Surrogate-model predictions for known or invented materials (not simulated directly):

With ML-DFT-r2SCAN, we obtain for orthorhombic SiSe₃ (Cmce, No. 64) an average electron effective mass of 0.60 m₀.
With ML-DFT-HSE06, we obtain for tetragonal CsK₂AsO₄ (I-42m, No. 121) an estimated energy band gap of 5.40 eV.
With ML-r²SCAN+D3, we obtain for amorphous As3Ge6Si4Te87 (remark: a learned potential made the glass) an estimated E_gap (excl. tail states) of 0.91 eV.
With ML-DFT-r2SCAN, we obtain for Sr4Ga6O13 (I-43m) a direction-averaged coefficient of linear thermal expansion (CLTE) at 300 K of 1.7 ppm/°C.